- V2O4(SeO4) (space group Pnma): ML-r2SCAN+rVV10 effective mass (holes) 4.5 m0
- Ga27As26N (space group P1), interstitial Er: an ML model of the study of a defect (r2SCAN, against HSE06's band edges) (remark: further charges may be stable) formation energy of the defect with the Fermi level at mid-gap, under growth conditions that favour it 3.29 eV
- monoclinic SbAsF₈ (space group P2₁/m, no. 11), (001) slab: ML-r2SCAN+rVV10 IP 9.61 eV
- In0.6875Al0.3125As/InAs on InAs(110): ML-HSE06 + spin-orbit coupling (remark: this method failed a lab check) VBM of In₀.₆₈₇₅Al₀.₃₁₂₅As relative to InAs -0.08 eV
- monoclinic V₃RhO₉ (space group C2/c, no. 15), vanadium on the Rh site: ML-r2SCAN with HSE06 band edges (remark: further charges may be stable) (1+/0) defect level above the top of the valence band 1.51 eV
- AlAs/In₀.₃₁₂₅Al₀.₆₂₅Ga₀.₀₆₂₅P heterojunction on GaAs(001): ML-HSE06 + spin-orbit coupling (remark: this method failed a lab check) VBM of AlAs relative to In₀.₃₁₂₅Al₀.₆₂₅Ga₀.₀₆₂₅P 0.23 eV
- Ge₀.₅₆₂₅Si₀.₄₃₇₅/Ge₀.₂₈₁₂₅Si₀.₇₁₈₇₅ heterojunction on Si₀.₂₅Ge₀.₇₅(110): ML-HSE06 + spin-orbit coupling (remark: this method failed a lab check) VBM of Si₀.₄₃₇₅Ge₀.₅₆₂₅ relative to Si₀.₇₁₈₇₅Ge₀.₂₈₁₂₅ 0.15 eV
- tetragonal MoLiO₄ (space group I4₁md, no. 109): ML-r2SCAN+U, with HSE06's ε∞ low-frequency dielectric constant 17.8
- β-AlGaO₃/β-Al₀.₅In₀.₂₅Ga₁.₂₅O₃ heterojunction on β-Al₁.₅In₀.₂₅Ga₀.₂₅O₃(001): an ML model of a dielectric-dependent hybrid + spin-orbit coupling (remark: this method failed a lab check) CBM of β-Al₀.₅In₀.₂₅Ga₁.₂₅O₃ relative to β-AlGaO₃ -0.79 eV
- trigonal VNa₂F₆ (space group P-31m, no. 162), Na–V antisite pair, charge: 0: ML-r²SCAN swap energy ΔE_swap for two nearby atoms 3.61 eV
- BeScInS4 (space group Imma): ML-r²SCAN electronic dielectric constant 6.75
- amorphous ZrO₂/SrO-doped SiO₂ (13 mol% ZrO₂ and 3 mol% SrO): ML-r2SCAN with HSE06's shift (remark: a learned potential made the glass; this method failed a lab check) predicted Tauc-plot optical bandgap 6.10 eV